| crystal | symmetry | system | theory | remark | result |
|---|---|---|---|---|---|
| Ca₄BiTe₂I | I4/mmm, #139 | - | ML-r2SCAN+rVV10 | - | shear elastic modulus 23.5 GPa |
| SrLaAl₂ | R3m, #160 | - | ML-r²SCAN | - | intraband plasma frequency 2.08 eV |
| V₂LaO₂ | P3̄m1, #164 | - | ML-r²SCAN | - | bulk resistivity at room temperature 52 μΩ-cm |
| Fm-3m NaBr(110) on P-4m2 Si3Ge(112) [diamond structure (110)], fit 2 | - | - | ML-r2SCAN+rVV10 | this method failed a lab check | ideal work of separation 0.52 J/m^2 |
| NaBiTeS | Cm, #8 | - | ML-HSE06 | - | estimated energy band gap 1.58 eV |
| Na2ZrF6 | Cmc21 | - | ML-r²SCAN | - | optical dielectric constant calculated with r2SCAN 2.16 |
| BaEu₂(SeO₄)₂ | R3̄m, #166 | - | ML-HSE06 | - | estimated energy band gap 2.24 eV |
| BaSrAl₄Fe₄O₂₀ | P1̄, #2 | - | ML-r²SCAN | without LO-TO splitting | highest-frequency Γ mode without LO–TO splitting 1060 cm^-1 |
| SrMg₂O₃(001) surface | Pmm2, #25 | from the bulk band edges | ML-r²SCAN | - | E_vac − E_VBM 4.39 eV |
| cesium tetrabromozincate (Cs₂ZnBr₄) | Pmmn, #59 | (031) surface, from the bulk band edges | ML-r²SCAN | - | E_vac − E_VBM 6.54 eV |
| SrCa₇Ni₈Pt₁₆O₄₈ | Cmmm, #65 | - | ML-r²SCAN | - | total (electronic + ionic) dielectric constant 11.6 |
| ErAl₃Co₇Si₉(101̄2) surface | P6₃/mmc, #194 | - | ML-r²SCAN | - | γ_surf 1.95 J/m^2 |
| YbAl₄Tl₄Ni₁₅ | Pm, #6 | - | ML-r²SCAN | - | intraband plasma frequency 2.46 eV |
| Zn2O(CN2) | P3m1 | - | ML-r2SCAN+rVV10 | - | E_form -0.61 eV atom⁻¹ |
| monolayer arsenene on a Pt(100) electrode | - | - | ML-r2SCAN+rVV10 | - | ideal work of separation (unrelaxed) 2.29 J/m^2 |
| CuSbOTe | Aem2 | - | ML-r²SCAN | - | E_form -0.52 eV atom⁻¹ |
| Al₂O₃ covered by largely disordered Zr₃Al, with 4.5 O/nm² at the interface | - | - | ML-r²SCAN | a learned potential made the glass | work of separation W_sep without relaxation 2.85 J/m^2 |
| MgFe₅V₆O₂₄ | P1, #1 | - | ML-r2SCAN+U | - | E_form -2.09 eV atom⁻¹ |
| Ga₂TeSe₂ | P6₃mc, #186 | - | ML-r2SCAN+rVV10, quasi-harmonic to first order | - | mean linear thermal expansion coefficient at 300 K from r2SCAN 9.5 ppm/K |
| strontium peroxide (SrO₂) | I4/mmm, #139 | Li_Sr | an ML model of the study of a defect (r2SCAN, against HSE06's band edges) | further charges may be stable | defect formation energy at mid-gap under the most favorable growth conditions 0.15 eV |
| film of LaSn₃ on H-terminated diamond(111) | - | - | ML-r2SCAN with HSE06 band edges | this method failed a lab check | n-type Schottky barrier 4.34 eV |
| Fm-3m RbI(110) on R-3m B(10-11) | - | - | ML-r2SCAN+rVV10 | this method failed a lab check | ideal work of separation 0.77 J/m^2 |
| MgBeB₆ | Imma, #74 | - | ML-r2SCAN+rVV10 | - | shear elastic modulus 137 GPa |
| MgBe2Te3 | Pnnm | - | ML-r²SCAN | - | optical dielectric constant calculated with r2SCAN 6.28 |